Machine-learning estimates, not calculations

ML-predicted HSE06 predicts that the Cd_Si-V_Si pair in α-quartz SiO2 (remark: shallow levels aren't counted) has a -2/-3 level relative to the VBM of 5.6 eV.
ML-HSE06 predicts that the N_i defect paired with In at a site normally held by Zn at nearest-neighbour distance in wurtzite ZnO (remark: shallow levels aren't counted) has a +2/+1 level, VBM-referenced of 0.41 eV.
ML-predicted HSE06 predicts that a complex of tin substituting for gallium and tungsten replacing a gallium atom in beta-Ga2O3 (space group C2/m) (remark: shallow levels aren't counted) has a +2/+1 level, VBM-referenced of 3.23 eV.
surrogate HSE06 gives a complex of barium on the hafnium site and a vacant hafnium site in monoclinic HfO2 (remark: shallow levels aren't counted) a transition level for -4/-6 relative to the VBM of 3.08 eV.
ML-HSE06 gives Ga on Si's site next to Zn on C's site in 3C-SiC (remark: shallow levels aren't counted) a transition level above valence band (-1/-2) of 1.84 eV.
estimated HSE06 gives substitutional silicon on the nitrogen sublattice paired with a manganese atom at an interstitial site in wurtzite AlN (space group P63mc) (remark: shallow levels aren't counted) a transition level above valence band (+3/+2) of 1.24 eV.
surrogate HSE06 predicts that a single Li atom replacing Al directly beside F on the O sublattice in α-Al2O3 (remark: shallow levels aren't counted) has a 0/-1 charge-state transition energy above the VBM of 1.14 eV.
ML-estimated HSE06 gives a complex of a boron atom occupying a molybdenum site and a Si_S substitution in molybdenite (MoS2) (space group P63/mmc) (remark: shallow levels aren't counted) a ε(-2/-3) above the valence band maximum of 1.4 eV.
ML-estimated HSE06 gives a nearest-neighbor pair of a H atom at an interstitial site and Se at a S site in 2H-WS2 (space group P63/mmc) (remark: shallow levels aren't counted) a transition level above valence band (+1/-1) of 1.13 eV.
surrogate HSE06 gives a complex of a Be_Hf substitution and a Ta_Hf substitution in HfZrO4 (space group Pc) (an ordered alloy) (remark: shallow levels aren't counted) a transition level above valence band (-1/-2) of 5.05 eV.
ML-estimated HSE06 predicts that substitutional Li on the Ga sublattice paired with Sr replacing a Ga atom in zinc-blende GaAs (remark: shallow levels aren't counted) has a transition level above valence band (-1/-2) of 0.59 eV.